Machine-learning estimates, not calculations

We ran ML-estimated r2SCAN+rVV10 on Pm-3m NbIr3(100)/P213 RuSi(110) (remark: this method failed a lab check: work of separation) and found that its work of separation is 4.82 J/m². When Pnma Ni2Si(100) on I4/mcm Nb5Si3(100) is calculated with ML-estimated r2SCAN+rVV10, the work of separation is 4.32 J/m². When Pm-3m MgAu(111)/P42/mnm IrO2(100) is calculated with ML-estimated r2SCAN+rVV10, the work of separation is 2.69 J/m². When Cmcm CaAg(001)/F-43m BAs(110) is calculated with ML-estimated r2SCAN+rVV10 (remark: this method failed a lab check: work of separation), the work of separation is 1.6 J/m². We ran ML-estimated r2SCAN+rVV10 on I41/amd MoB(001) on P6/mmm BaAg5(10-10) and found that its work of separation is 1.97 J/m². We ran ML-estimated r2SCAN+rVV10 on I4/mmm In(101)/P-3m1 Ni2In3(0001) and found that its work of separation is 1.6 J/m². We ran ML-estimated r2SCAN+rVV10 on I4/m Nb4N5(001)/Pm-3n Cr3Si(100) and found that its work of separation is 3.26 J/m². We ran ML-estimated r2SCAN+rVV10 on P6/mmm YSi2(10-10)/P-3m1 MgBe2N2(10-11) (remark: this method failed a lab check: work of separation) and found that its work of separation is 0.69 J/m². When Fm-3m Ca(100)/Pm-3m TlCl(110) is calculated with ML-estimated r2SCAN+rVV10 (remark: this method failed a lab check: work of separation), the work of separation is 0.99 J/m². When Pm-3m YAg(100) on Pnma TiSi(110) is calculated with ML-estimated r2SCAN+rVV10, the work of separation is 2.83 J/m². We ran ML-estimated r2SCAN+rVV10 on P63/mmc Be(10-11)/P63/mmc Mg(10-10) and found that its work of separation is 1.78 J/m². We ran ML-estimated r2SCAN+rVV10 on V(110) in contact with rhenium trioxide-type ReO3(110) (remark: this method has passed no lab check, and failed one on pairs that react) and found that its work of separation is 3.84 J/m². When Pnnm CuSe2(010)/P63/mmc Hf3Al3C5(0001) is calculated with ML-estimated r2SCAN+rVV10, the work of separation is 2.34 J/m². We ran ML-estimated r2SCAN+rVV10 on Fm-3m LaTe(100) on P4/nmm BaHI(001) (remark: this method failed a lab check: work of separation) and found that its work of separation is 0.6 J/m². We ran ML-estimated r2SCAN+rVV10 on Ag(001) in contact with Si-terminated A15-type Mo3Si(110) (remark: this method has passed no lab check, and failed one on pairs that react) and found that its work of separation is 2.15 J/m². When Pm-3m NdHg(111)/Fm-3m ScSe(100) is calculated with ML-estimated r2SCAN+rVV10, the work of separation is 1.16 J/m². When Im-3m Cs(111)/P-3m1 Sc2C(10-10) is calculated with ML-estimated r2SCAN+rVV10, the work of separation is 0.5 J/m². We ran ML-estimated r2SCAN+rVV10 on P-3m1 Ag2F(01-11)/Pmn21 Cu3PSe4(010) (remark: this method failed a lab check: work of separation) and found that its work of separation is 0.78 J/m². We ran ML-estimated r2SCAN+rVV10 on Fm-3m LaS(100)/Fddd TiSi2(010) and found that its work of separation is 1.57 J/m². We ran ML-estimated r2SCAN+rVV10 on Pm-3m LaPb3(100)/P-31m PbSb2O6(10-12) (remark: this method failed a lab check: work of separation) and found that its work of separation is 2.2 J/m². We ran ML-estimated r2SCAN+rVV10 on I41/amd Mo2N(001)/P63/mmc Ru(10-10) and found that its work of separation is 4.36 J/m². We ran ML-estimated r2SCAN+rVV10 on I4/mmm SrGa4(101)/P-6m2 NbN(10-10) and found that its work of separation is 1.32 J/m². When Pa-3 PtP2(100)/C2/c Ba2ZnO3(001) is calculated with ML-estimated r2SCAN+rVV10, the work of separation is 1.35 J/m². We ran ML-estimated r2SCAN+rVV10 on Pnma TiSi(210) on Pna21 MgSiN2(100) (remark: this method failed a lab check: work of separation) and found that its work of separation is 1.85 J/m².